Output of a DFT surrogate for materials that may not exist

With ML-DFT (r2SCAN), we obtain for Ag4S2F in Cmcm a plasma frequency of 2.73 eV.
Calculations on a (10$\bar{1}$0)-oriented surface of V$_{64}$AlSi$_{31}$C$_{32}$ in #187 with ML-DFT (r2SCAN) yield a surface energy of 2.15 J/m^2.
With ML-DFT (r2SCAN), we obtain for Sc$_{2}$Ca$_{8}$Ag in #10 a plasma frequency of 1.80 eV.
Calculations on SrCaGe(001) covered by ScS(100) with ML-r2SCAN+rVV10 (remark: this method failed a lab check) yield a W$_{sep}$ of 0.75 J/m^2.
Calculations on As$_{2}$Te$_{3}$(100) covered by LiC(011) with ML-r2SCAN+rVV10 (remark: this method failed a lab check) yield a W$_{sep}$ of 0.20 J/m^2.
With ML-r2SCAN+rVV10, we obtain for the (110) surface of Sc7Rh2Te2 in Imm2 a surface energy of 1.09 J/m^2.
Calculations on a neutral zirconium vacancy in TaZr$_{3}$ in #139 (Zr-rich) with ML-DFT (r2SCAN) yield an E$_{form}$ of 2.36 eV.
With ML-r2SCAN+rVV10, we obtain for Cr$_{2}$AlC(0001) covered by Au(111), coincidence cell 2 (remark: this method failed a lab check) a W$_{sep}$ of 3.99 J/m^2.
Calculations on the (0001) surface of CsNbMoN4 in P-3 with ML-r2SCAN+rVV10 yield an ionization energy of 4.10 eV.
With ML-r2SCAN+rVV10, we obtain for Ge$_{18}$H$_{45}$N$_{6}$Cl$_{2}$O$_{3}$F in #4 a hole effective mass m$_{p}$* of 7.6 m_e.
Calculations on diamond(100) with a Zr$_{5}$Ge$_{3}$ overlayer with ML-r2SCAN with HSE06 band edges (remark: this method failed a lab check) yield a Schottky barrier to the conduction band of 3.97 eV.
With ML-DFT (r2SCAN), we obtain for amorphous La-Ga (38 at.% Ga, balance La) (remark: a learned potential made the glass) an energy of formation of -0.36 eV per atom.
With ML-r2SCAN+rVV10, we obtain for amorphous niobium titanium lanthanum calcium oxide (Nb$_{0.73}$Ti$_{0.16}$La$_{0.06}$Ca$_{0.05}$O$_{2.285}$) (remark: a learned potential made the glass) an E of 75 GPa.
With ML-r2SCAN on a learned potential's paths, we obtain for Pt migration by the vacancy mechanism in V4MoPt5 in P4/mmm (path: the easiest) an E$_{m}$ of 1.99 eV.
Calculations on amorphous Al$_{15.1}$B$_{15.1}$Si$_{14.2}$O$_{19.5}$N$_{36.1}$ with ML-DFT (r2SCAN) (remark: a learned potential made the glass) yield an ε(0) of 7.6.
With ML-DFT (r2SCAN), we obtain for a (102)-oriented surface of BaCuSeF in #129 a surface energy of 0.41 J/m^2.